Note: every value here is a machine-learned estimate of the named method's result; none was calculated or measured. Some random noise has been added.

Method: surrogate r2SCAN; property: work of adhesion (energy per area to part the interface into relaxed surfaces, leaving the impurity where the energy is lower); structure: Sn(100) on W5Si3-type Mo5Si3(101) with 5.8 O atoms per square nanometre where the two meet (remark: not checked against measurements); value: 0.97 J/m².
The table lists the surrogate r2SCAN segregation energy for the amorphous Y0.8Ta0.2O1.7/SiGe3(001) interface with the Te-on-Si substitution (remark: an idealized interface; a learned potential made the glass) as -1.2 eV.
Turning to a complex of Ca occupying one Ge site and the H_Ge substitutional defect at nearest-neighbour separation in germanium (remark: all defects neutral), the surrogate HSE06 defect-defect binding energy amounts to 2.7 eV.
In surrogate HSE06, the binding energy associated with the nearest-neighbour configuration of N substituting for Ge and Hf at a site normally held by Ge in germanium (remark: all defects neutral) is 3.02 eV.
According to surrogate HSE06, the cumulative binding energy for a vacant site bordered by one Zn and one N in substitutional positions in silicon (remark: all defects neutral) equals 3.9 eV.
For an interface holding Mg at 7.8 atoms per nm² between NiAl(110) and α-MoB-type WB(112) (remark: not checked against measurements), we find the surrogate r2SCAN impurity-modified work of separation to be about 1.9 J/m².
For the nearest-neighbour configuration of Au occupying one Si site and an extra Sc atom between lattice sites in SiGe, the neutral-pair binding energy expected from surrogate HSE06 is 2.18 eV.
If surrogate HSE06 is used for a defect pair in monolayer MoS2 with Si occupying one S site next to Ni on the Mo sublattice, the resulting binding energy (cost of moving the two defects far apart, all species neutral) is about 1.65 eV.
The surrogate r2SCAN+rVV10 value of the work of separation (relaxed separated slabs minus the joined interface, per unit area, with the impurity on its preferred side) for the Al(001)/rock salt-type MgO(001) junction incorporating 1.0e15 S atoms per square centimetre (remark: this method failed a lab check: a work of adhesion's change between two substrates) is about 0.45 J/m².
With surrogate HSE06, the trapping energy (energy released when the neutral cluster binds one more neutral interstitial) for a single Au interstitial attached to a monovacancy with two Zn substituted in its first shell in Si (Fd-3m) is 4.5 eV.
We report the surrogate r2SCAN+rVV10 relaxed work of adhesion for V-ended aluminium diboride-type VB2(0001) coated with Pt3Sn(111), with 14.0 atoms/nm² of B at the boundary (remark: this method has passed no lab check, and failed one on pairs that react) as 3.6 J/m2.
The surrogate r2SCAN result for the interfacial segregation energy of the Be-on-Si substitution at an interface site in the V/SiGe(110) stack (remark: an idealized interface) is -1.2 eV.
